{"compound": "RhSbCl6", "space_group": "C2/c", "method": "ML-r2SCAN+rVV10", "effective mass of holes [m_e]": 3.5}
{"compound": "CaAl2C2", "space_group": "P63/mmc", "method": "ML-r²SCAN", "effective mass of holes [m_e]": 0.55}
{"compound": "Cs3La3HfS8", "space_group": "R-3m", "method": "ML-r2SCAN+rVV10", "effective mass of holes [m_e]": 1.48}
{"compound": "Sr2CoHfO6", "space_group": "Fm-3m", "method": "ML-r2SCAN+U", "effective mass of holes [m_e]": 2.34}
{"compound": "CdInSbTe", "space_group": "R3m", "method": "ML-HSE06 with spin-orbit coupling where it matters, averaged at 300 K, over all directions", "direction-averaged hole mass from HSE06 [m_e]": 0.318}
{"compound": "RbPuF5", "space_group": "C2/c", "method": "ML-r²SCAN", "effective mass of holes [m_e]": 22.6}
{"compound": "Ge3H6AgClN4", "space_group": "R3m", "method": "ML-r2SCAN+rVV10", "effective mass of holes [m_e]": 1.51}
{"compound": "Cs2MgSn3Se8", "space_group": "P212121", "method": "ML-r2SCAN+rVV10", "effective mass of holes [m_e]": 3.10}
{"compound": "C10H20Br2GeS4", "space_group": "P2/c", "method": "ML-r2SCAN+rVV10", "effective mass of holes [m_e]": 4.7}
{"compound": "CsEuW2O8", "space_group": "C2/c", "method": "ML-r²SCAN", "effective mass of holes [m_e]": 9.5}
{"compound": "YBi2InO6", "space_group": "P21/c", "method": "ML-r²SCAN", "effective mass of holes [m_e]": 2.36}
{"compound": "Na10H6Br2O2S3", "space_group": "P-1", "method": "ML-r2SCAN+rVV10", "effective mass of holes [m_e]": 10.8}